Estimated by a model fitted to DFT

Cu3Au-type PaIr3(100) on a tetragonal TaO2(100) substrate by estimated r2SCAN+rVV10 -> work of separation 2.3 J m⁻²
hexagonal Ti2GaC(0001) on a hexagonal SrPd5(0001) substrate by estimated r2SCAN+rVV10 -> work of separation 5.34 J m⁻²
trigonal HfTe2(0001) on a tetragonal WSi2(001) substrate by estimated r2SCAN+rVV10 -> work of separation 0.7 J m⁻²
marcasite-type CuSe2(001) on a tetragonal YPO4(110) substrate by estimated r2SCAN+rVV10 (remark: this method failed a lab check: work of separation) -> work of separation 0.36 J m⁻²
cubic LaSn3(100) on a tetragonal V5Si3(100) substrate by estimated r2SCAN+rVV10 -> work of separation 3.34 J m⁻²
P-6m2 NbN(10-11) on Pm-3m PrB6(111) by estimated r2SCAN+rVV10 -> work of separation 2.72 J m⁻²
tetragonal TaP(001) on a tetragonal Cu2HgSiTe4(110) substrate by estimated r2SCAN+rVV10 (remark: this method failed a lab check: work of separation) -> work of separation 2.54 J m⁻²
W2C(111) covered by Cd(0001) by estimated r2SCAN+rVV10 (remark: this method has passed no lab check, and failed one on pairs that react) -> work of separation 2.24 J m⁻²